CsRb5Ca2H10 (P-1) was studied in ML-HSE, where its electronic contribution to the dielectric constant equals 2.8.